To the reader: each result here is what a machine-learned model estimates the named functional would give, not a calculation or measurement. Some random noise has been added.

The ML-predicted DFT-r2SCAN value of the bulk-to-interface transfer energy (dopant energy at the best interface site minus that in the semiconductor) for an interstitial Cl atom placed at the VGe$_{2}$-on-Si (100) interface (remark: an idealized interface) is -3.8 eV.
ML-predicted DFT-HSE06 binding energy (positive if they attract) (between neutral defects) for a F–Mn defect pair (F_Ge–Mnᵢ) in zincblende SiGe (an ordered alloy): about 2.3 eV.
When the H interstitial at the boundary between SiGe (100) and a film of Al (remark: an idealized interface) is treated with ML-predicted DFT-r2SCAN, the dopant segregation energy (positive if the dopant prefers the semiconductor interior to every interface site) is about -1.0 eV.
The incremental binding energy (separate cluster and interstitial minus the combined complex, all neutral) obtained with ML-predicted DFT-HSE06 for an interstitial Fe atom bound to a complex of one vacancy and four N on adjoining lattice sites in diamond cubic elemental silicon (#227) is about 0.7 eV.
ML-predicted DFT-r2SCAN | the NbNi$_{3}$/Si (100) heterointerface hosting vanadium at an interstitial site (remark: an idealized interface) | solute segregation energy (energy with the dopant at its preferred interface site less that with it in the semiconductor) | -2.6 eV
ML-predicted DFT-HSE06 binding energy (positive if they attract) (between neutral defects) for a selenium-on-silicon substitution paired with a fluorine-on-silicon substitution in zincblende Si$_{0.5}$Ge$_{0.5}$ (an ordered alloy): 1.5 eV.
Note on the La_Ge–Ru_Ge center in zinc-blende Si0.5Ge0.5 (F-43m, cubic, ordered alloy structure): pairing energy (> 0 is attractive) for neutral defects with ML-predicted DFT-HSE06 is about 1.4 eV.
Using ML-predicted r²SCAN+rVV10, we find that the relaxed film-substrate work of separation for the Ag (111)/MoB (112) boundary decorated with Cl impurities at 3.5e14 cm⁻² (remark: this method has passed no lab check, and failed one on pairs that react) is about 1.11 J/m^2.
For an interstitial Na atom adjacent to an interstitial Pt atom in diamond cubic Si (#227), the E_b (> 0 is attractive) for neutral defects at the ML-predicted DFT-HSE06 level of theory is 0.8 eV.
For Sr on Al's site next to Ta on Al's site in zinc-blende AlAs (F-43m), the ML-predicted DFT-HSE06 complex binding energy for neutral defects (energy released on pairing) is 2.39 eV.
Going by ML-predicted r²SCAN+rVV10, the relaxed film-substrate work of separation for the Pb (001)/Pd$_{2}$Si (10$\bar{1}$1) junction incorporating 12.9 Mn atoms per square nanometre (remark: this method has passed no lab check, and failed one on pairs that react) should be 2.5 J/m^2.
For reference, the ML-predicted DFT-HSE06 pairing energy (positive = bound) for neutral pair from neutral constituents for the (Ni_i–Co_i) defect complex in cubic calcium difluoride is 0.6 eV.
For In on Si's site next to interstitial Ta in diamond cubic Si (Fd-3m), the ML-predicted DFT-HSE06 complex binding energy for neutral defects (positive if bound) is about 1.5 eV.
What does ML-predicted DFT-HSE06 give for the interstitial-to-cluster binding energy of a single Ag interstitial attached to a vacancy decorated with two Te on adjacent substitutional sites in germanium (remark: all defects neutral)? 2.8 eV.
For a chlorine–fluorine defect pair ($\mathrm{Cl_{O}}$–$\mathrm{F_{i}}$) in quartz-type germanium oxide, we find the ML-predicted DFT-HSE06 binding energy (neutral defects, energy released on pairing) to be 3.46 eV.
ML-predicted DFT-r2SCAN puts the bulk-to-interface segregation energy for an interface between VGe$_{2}$ and SiGe (100) containing In at a site normally held by Si (remark: an idealized interface) at about -0.72 eV.
